Surrogate-model predictions

Crystal & Symmetry & Case & Theory & Result \\
\hline
fcc Au & - & vacancy-assisted Re on Au sites (with V_Au) & ML-predicted r2SCAN & hopping barrier for long-range diffusion 1.36 eV \\
SiC & F-43m & Li migration by the vacancy mechanism, 3C, on C's site, paired with a vacancy of C, charge +1 & surrogate HSE06 & long-range migration barrier 4.87 eV \\
CdTe & - & Ta interstitial carrying total charge +1, zinc-blende & surrogate HSE06 & activation energy for migration 0.85 eV \\
Ga2O3 & - & Ni_Ga + V_Ga complex in charge state -3, β-phase & ML-predicted r2SCAN & kinetic barrier to long-range diffusion 1.93 eV \\
LaAlO3 & R-3c & interstitially diffusing S in the +2 charge state, rhombohedral & estimated HSE06 & migration barrier 1.75 eV \\
WSe2 & - & Cu interstitial carrying total charge +1, bulk 2H & ML-estimated r2SCAN & hopping barrier for long-range diffusion 0.62 eV \\
rock-salt MgO & - & N in interstitial configuration carrying total charge +3 & ML-r2SCAN & activation energy for migration 1.27 eV \\
cubic BN & - & +3 state of vacancy-mediated Br_N (V_N partner) & ML-r2SCAN & hopping barrier for long-range diffusion 7.2 eV \\
fluorite CaF2 & - & -1 state of the I_F-V_F pair & surrogate r2SCAN & energy barrier for diffusion (excluding formation) 2.9 eV \\
ZnTe & - & Zn-site Be with an adjacent Zn vacancy in charge state -2, zinc-blende & ML-HSE06 & migration barrier 1.48 eV \\
InGaAs2 & P-4m2 & migration of interstitial B, ordered zinc-blende, charge +3 & ML-r2SCAN & migration energy 1.11 eV \\
β-Si3N4 & - & 0 state of vacancy-mediated C_N (V_N partner) & ML-r2SCAN & energy barrier for diffusion (excluding formation) 5.07 eV \\
ZnSe & F-43m & vacancy-mediated Ti diffusion, zinc-blende, on Zn's site, paired with a vacancy of Zn, charge -3 & surrogate HSE06 & diffusion barrier 1.51 eV \\
bixbyite Sc2O3 & - & diffusing Be interstitials, q = +2 & surrogate r2SCAN & long-range migration barrier 1.91 eV \\
HfO2 & Pca21 & Fe migration by the interstitial mechanism, polar orthorhombic, charge +1 & ML-predicted r2SCAN & migration enthalpy 2.26 eV \\
InGaZnO4 & - & interstitial Nb with charge +5, ordered crystalline & ML-estimated r2SCAN & migration barrier 1.65 eV \\
AlAs & F-43m & interstitial B diffusion, zinc-blende, charge 0 & ML-HSE06 & migration barrier 0.81 eV \\
Nb & - & As(Nb) diffusing via V(Nb), bcc & ML-r2SCAN & migration enthalpy 1.07 eV \\
Si2N2O & Cmc21 & interstitially diffusing Fe in charge state +1, orthorhombic & ML-estimated r2SCAN & diffusion barrier 0.42 eV \\
rutile TiO2 & - & +1 state of the interstitial Fe atom & surrogate r2SCAN & migration energy 0.67 eV \\
bixbyite Y2O3 & - & interstitial Cl atom carrying total charge +3 & estimated HSE06 & kinetic barrier to long-range diffusion 2.21 eV \\
ZrO2 & P42/nmc & Te_O–V_O complex carrying total charge +2, tetragonal & estimated r2SCAN & long-range migration barrier 2.93 eV \\
La2O3 & P-3m1 & Cl substituting O and migrating via a O vacancy [+1], hexagonal & ML-predicted r2SCAN & long-range migration barrier 2.62 eV \\
rutile SnO2 & - & H interstitial in charge state -1 & ML-r2SCAN & rate-limiting migration barrier 0.68 eV \\